{"formula": "cubic GaN(111)A on top of CuBS₂(103)", "xc": "ML-r2SCAN+rVV10 with HSE06 band edges", "valence band offset of GaN with respect to CuBS₂ [eV]": -1.14}
{"formula": "Cmcm Sr2Ta2O7(010) on Fm-3m SrO(100)", "xc": "ML-r2SCAN+rVV10 with HSE06 band edges", "valence band offset of Sr₂Ta₂O₇ with respect to SrO [eV]": -1.91}
{"formula": "Bi₄Si₃O₁₂(110) on top of trigonal SiO₂(011̄1)", "xc": "ML-r2SCAN+rVV10 with HSE06 band edges", "valence band offset of Bi₄Si₃O₁₂ with respect to SiO₂ [eV]": 1.43}
{"formula": "Ba₃In₂O₆(001) on top of CuScO₂(112̄0)", "xc": "ML-r2SCAN+rVV10 with HSE06 band edges", "valence band offset of Ba₃In₂O₆ with respect to CuScO₂ [eV]": -1.20}
{"formula": "Y₂Ge₂O₇(100) on top of Bi₂O₂Se(112)", "xc": "ML-r2SCAN+rVV10 with HSE06 band edges", "valence band offset of Y₂Ge₂O₇ with respect to Bi₂O₂Se [eV]": -2.91}
{"formula": "rhombohedral GeTe(112̄0) on top of ScAlN₂(010) [wurtzite (10-10)]", "xc": "ML-r2SCAN+rVV10 with HSE06 band edges", "valence band offset of GeTe with respect to ScAlN₂ [eV]": 2.26}
{"formula": "GaPO₄(101̄0) on top of BaSnO₃(100), coincidence cell 2", "xc": "ML-r2SCAN+rVV10 with HSE06 band edges", "valence band offset of GaPO₄ with respect to BaSnO₃ [eV]": -3.40}
{"formula": "CaF₂(111) on top of AgAlSe₂(110)", "xc": "ML-r2SCAN+rVV10 with HSE06 band edges", "valence band offset of CaF₂ with respect to AgAlSe₂ [eV]": -4.55}
{"formula": "Zn₂SnO₄(101) [spinel (111)] on top of Mg₂Si(110)", "xc": "ML-r2SCAN+rVV10 with HSE06 band edges", "valence band offset of Zn₂SnO₄ with respect to Mg₂Si [eV]": -2.93}
{"formula": "LiCl(100) on top of TeO₂(100)", "xc": "ML-r2SCAN+rVV10 with HSE06 band edges", "valence band offset of LiCl with respect to TeO₂ [eV]": -0.51}
{"formula": "cubic ZnS(100) on top of AgScSe₂(101̄2)", "xc": "ML-r2SCAN+rVV10 with HSE06 band edges", "valence band offset of ZnS with respect to AgScSe₂ [eV]": -1.09}
{"formula": "SrF₂(110) on top of AlSb(110)", "xc": "ML-r2SCAN+rVV10 with HSE06 band edges", "valence band offset of SrF₂ with respect to AlSb [eV]": -6.20}
{"formula": "R-3m Ca2PI(10-14) on P-43m Cu3VS4(110)", "xc": "ML-r2SCAN+rVV10 with HSE06 band edges", "valence band offset of Ca₂PI with respect to Cu₃VS₄ [eV]": 0.53}
{"formula": "R-3m Ba3As2O8(0001) on P63/mmc BaAgSb(11-20)", "xc": "ML-r2SCAN+rVV10 with HSE06 band edges", "valence band offset of Ba₃As₂O₈ with respect to BaAgSb [eV]": -4.37}
{"formula": "InS(100) on top of BaF₂(110)", "xc": "ML-r2SCAN+rVV10 with HSE06 band edges", "valence band offset of InS with respect to BaF₂ [eV]": 1.50}
{"formula": "YNiSb(100) on top of Ba₂BiSbO₆(101̄4)", "xc": "ML-r2SCAN+rVV10 with HSE06 band edges", "valence band offset of YNiSb with respect to Ba₂BiSbO₆ [eV]": 1.96}
{"formula": "P6222 CrSi2(10-10) on I4/m Ga2Te5(101)", "xc": "ML-r2SCAN+rVV10 with HSE06 band edges", "valence band offset of CrSi₂ with respect to Ga₂Te₅ [eV]": 0.55}
{"formula": "tetragonal BaTiO₃(210) on top of MoSe₂(0001), coincidence cell 2", "xc": "ML-r2SCAN+rVV10 with HSE06 band edges", "valence band offset of BaTiO₃ with respect to MoSe₂ [eV]": -1.00}
{"formula": "MgCl₂(0001) on top of BaSnO₃(100)", "xc": "ML-r2SCAN+rVV10 with HSE06 band edges", "valence band offset of MgCl₂ with respect to BaSnO₃ [eV]": -2.53}
{"formula": "P-4m2 CdZnTe2(100) [zincblende (110)] on Pm-3m TlBr(110)", "xc": "ML-r2SCAN+rVV10 with HSE06 band edges", "valence band offset of CdZnTe₂ with respect to TlBr [eV]": 1.10}
{"formula": "ZnTe(110) on top of BP(110)", "xc": "ML-r2SCAN+rVV10 with HSE06 band edges", "valence band offset of ZnTe with respect to BP [eV]": -0.27}
{"formula": "KHoS₂(101̄4) on top of CaCN₂(112̄0), coincidence cell 2", "xc": "ML-r2SCAN+rVV10 with HSE06 band edges", "remark": "4f levels left out", "valence band offset of KHoS₂ with respect to CaCN₂ [eV]": 0.37}
{"formula": "R-3m CuRhO2(10-14) on P42/nmc HfO2(100)", "xc": "ML-r2SCAN+rVV10 with HSE06 band edges", "valence band offset of CuRhO₂ with respect to HfO₂ [eV]": 1.80}
{"formula": "P2/c InTaO4(010) on P63mc ZnO(0001)B, fit 2", "xc": "ML-r2SCAN+rVV10 with HSE06 band edges", "valence band offset of InTaO₄ with respect to ZnO [eV]": -0.89}
{"formula": "P63/mmc Al5C3N(0001) on F-43m GaP(110)", "xc": "ML-r2SCAN+rVV10 with HSE06 band edges", "valence band offset of Al₅C₃N with respect to GaP [eV]": 0.21}
{"formula": "AgAlSe₂(101) on top of HfPdSn(110)", "xc": "ML-r2SCAN+rVV10 with HSE06 band edges", "valence band offset of AgAlSe₂ with respect to HfPdSn [eV]": -1.26}
{"formula": "Fm-3m Na2O(110) on Fd-3m Si(110)", "xc": "ML-r2SCAN+rVV10 with HSE06 band edges", "valence band offset of Na₂O with respect to Si [eV]": -3.31}
{"formula": "Bi₂O₂Se(103) on top of Ga₂AsSb(100) (P4̄m2) [zincblende (110)]", "xc": "ML-r2SCAN+rVV10 with HSE06 band edges", "valence band offset of Bi₂O₂Se with respect to Ga₂AsSb [eV]": -1.37}
{"formula": "NaCl(110) on top of MnF₂(100)", "xc": "ML-r2SCAN+rVV10 with HSE06 band edges", "valence band offset of NaCl with respect to MnF₂ [eV]": -1.24}
{"formula": "K₂Pt(111) on top of SiO₂(100) (I4̄2d)", "xc": "ML-r2SCAN+rVV10 with HSE06 band edges", "valence band offset of K₂Pt with respect to SiO₂ [eV]": 5.57}
{"formula": "RbCl(100) on top of PbZrO₃(001)", "xc": "ML-r2SCAN+rVV10 with HSE06 band edges", "valence band offset of RbCl with respect to PbZrO₃ [eV]": -1.53}
{"formula": "trigonal SiO₂(101̄0) on top of Gd₃BiO₃(001)", "xc": "ML-r2SCAN+rVV10 with HSE06 band edges", "remark": "4f levels left out", "valence band offset of SiO₂ with respect to Gd₃BiO₃ [eV]": -5.83}